Within ML-r²SCAN+rVV10, Y6As2Te3S (C2/m) is found to have a binding energy per atom relative to free atoms (SOC included) of 5.30 eV/atom.
Ba₂Sr₃O₅ (Pmn2₁, #31) (at a temperature of 300 K) was studied in ML-DFT (r2SCAN), where its percent 4-phonon contribution to τ⁻¹ of heat-carrying phonons equals 11.3.
Within ML-r²SCAN + spin-orbit coupling, Fr₂LiAl₂H₉ (Imm2, #44) is found to have a magnitude of the valence-band spin splitting of 0.67 meV.
Hf₂Zr₅TiZnIn₇ (C2/m, #12) was studied in ML-DFT (r2SCAN), where its density of states at the Fermi energy equals 0.531 per eV per atom.